formula & space group & case & method & remark & transition level above valence band (+1/0) [eV] \\
\hline
Y$_2$O$_3$ & #62 & Al at the Y position & ML-HSE06 & further charges may be stable & 0.81 \\
La$_6$GePb$_2$Se$_{12}$ & #122 & Zn at the Pb position & ML-DD-RSH-CAM & further charges may be stable & 0.24 \\
Lu$_2$WO$_6$ & #19 & H interstitial & ML-HSE06 & further charges may be stable & 3.94 \\
SrCu$_2$Bi$_3$O$_6$ & #11 & missing O atom & ML-r²SCAN with HSE06 band edges & further charges may be stable & 0.83 \\
Ba$_3$ZrSi$_2$O$_9$ & #14 & Cu at the Zr position & ML-r²SCAN with HSE06 band edges & further charges may be stable & 0.86 \\
(HXe)(BO) & #160 & S at the B position & ML-r²SCAN with HSE06 band edges & further charges may be stable & 2.03 \\
AgInGeTe$_4$ & #82 & Sb at the Ge position & ML-HSE06 & further charges may be stable & 0.67 \\
CdGeN2 & Pna21 & Sb on Ge's site & ML-HSE06 & further charges may be stable & 2.22 \\
SiS$_2$ & #72 & B at the Si position & ML-r²SCAN+rVV10 with HSE06 band edges & further charges may be stable & 0.36 \\
AsSF & P21/m & F on S's site & ML-HSE06 & further charges may be stable & 1.02 \\
SrHf2O5 & P42/n & interstitial O & ML-DD-RSH-CAM & further charges may be stable & 1.80 \\
Ru$_3$Al$_2$Si$_3$ & #2 & H interstitial & ML-r²SCAN with HSE06 band edges & further charges may be stable & 0.49 \\